Estimates, from a fitted model

For each compound: ML-estimated volume per atom [Å³]; ML-estimated thermal conductivity [W/(m K)]; ML-estimated polycrystalline shear modulus [gigapascals]
Rb5Mg3Sc3GeF24 = 14.69 1.70 31
Ca2P6O17 = 13.17 2.60 31
ScNi4O = 11.66 19.8 74
DyTi2Sn4 = 21.9 10.0 50
OsSnS = 18.13 8.0 90
Sr2(SeO4)(TeO3)2 = 14.94 1.41 27
NdYO3 (R-3c, #167) = 14.66 2.69 71
P63/mmc AuSn0.97Si0.03 = 22.2 42.6 22
CsNdSe2 = 34.0 1.60 21
RbNa2Si12B3O30 = 12.58 2.13 44
CoZn2Au = 13.79 62 49
SrSe2O7 = 15.34 1.73 18
Ca3SbO3 = 18.45 2.10 36
Sm3RhB2 = 19.54 4.93 39
CsRb2YbP2O8 = 16.46 2.24 29
CsDyO8S2 = 15.60 1.78 19